Surrogate-model predictions

- Pm-3m LaPd3(110) on Fm-3m SrCl2(110): surrogate r2SCAN+rVV10 (remark: this method failed a lab check: work of separation) ideal work of separation 0.8 J m-2
- Cs2TeBr6(100) [Fm-3m] grown on ZnO(11-20) [P6_3mc]: surrogate r2SCAN+rVV10 ideal work of separation 0.3 J m-2
- Ba2BiSbO6(10-14) [R-3] grown on Bi2O2Se(103) [I4/mmm]: surrogate r2SCAN+rVV10 ideal work of separation 0.8 J m-2
- R-3m AgScO2(11-20) on R-3m NaScO2(10-11): surrogate r2SCAN+rVV10 ideal work of separation 1.9 J m-2
- TaB2(10-12) [P6/mmm] grown on NbC(100) [Fm-3m]: surrogate r2SCAN+rVV10 ideal work of separation 3.5 J m-2
- Ag(001)/PbO(001) (litharge structure): surrogate r2SCAN+rVV10 (remark: this method failed a lab check: a work of adhesion's change between two substrates) ideal work of separation 0.7 J m-2
- TaB2(10-11) [P6/mmm] grown on NbN(100) [Fm-3m]: surrogate r2SCAN+rVV10 ideal work of separation 2.4 J m-2
- Im-3m Cr(100) on Fm-3m Cs2TeBr6(100): surrogate r2SCAN+rVV10 (remark: this method failed a lab check: work of separation) ideal work of separation 0.4 J m-2